These calculated values have been blurred a little, so none is exact

[approximate HSE] monoclinic HfO2 (space group P21/c), N on O's site next to S on O's site (remark: a level of N_O–S_O may be missing): binding energy (positive if they attract) (between neutral defects) = 0.49 eV